Rough figures, taken from calculations and perturbed at random

4H-SiC, Cl-As pair (Cl<sub>C</sub>–As<sub>Si</sub>) / approximate HSE / binding energy (positive if they attract) (between neutral defects): 1.55 eV
theta-Al<sub>2</sub>O<sub>3</sub>, N-F pair (N<sub>O</sub>–F<sub>O</sub>) / approximate HSE / binding energy (positive if they attract) (F_O(-1) + N_O(-1) → F_O–N_O(-2)): -0.01 eV
m-HfO<sub>2</sub>, Nb-Mg pair (Nb<sub>Hf</sub>–Mg<sub>Hf</sub>) / approximate HSE / binding energy (positive if they attract) (Mg_Hf(-2) + Nb_Hf(0) → Mg_Hf–Nb_Hf(-2)): -0.23 eV
m-ZrO<sub>2</sub>, Nb-Cl pair (Nb<sub>Zr</sub>–Cl<sub>O</sub>) / approximate HSE (remark: the host may rearrange around Cl_O(+3)) / binding energy (positive if they attract) (Fermi level at the host's own trapped hole's level): -0.7 eV
alpha-quartz SiO<sub>2</sub> [P3<sub>2</sub>21], F-Al pair (F<sub>i</sub>–Al<sub>Si</sub>) / approximate HSE (remark: Al_Si–F_i(0) can rearrange into a lower defect; Al_Si–F_i can rearrange into a lower defect; F_i can rearrange into a lower defect) / binding energy (positive if they attract) (between neutral defects): 1.61 eV
wurtzite AlN [P63mc], Ge on Al's site next to Y on Al's site / approximate HSE / binding energy (positive if they attract) (between neutral defects): 0.16 eV
diamond cubic Si, Ge-Bi pair (Ge<sub>Si</sub>–Bi<sub>Si</sub>) / approximate HSE / binding energy (positive if they attract) (between neutral defects): 0.01 eV
zincblende InP, Si-Se pair (Si<sub>In</sub>–Se<sub>P</sub>) / approximate HSE / binding energy (positive if they attract) (Se_P(+1) + Si_In(+1) → Se_P–Si_In(+2)): -0.61 eV
monoclinic Ga<sub>2</sub>O<sub>3</sub>, Cl-Be pair (Cl<sub>O</sub>–Be<sub>Ga</sub>) / approximate HSE / binding energy (positive if they attract) (between neutral defects): 4.32 eV
2H-WSe<sub>2</sub>, H-vacancy pair (H<sub>i</sub>–V<sub>Se</sub>) / approximate HSE / binding energy (positive if they attract) (Fermi level at the valence band's top): 1.16 eV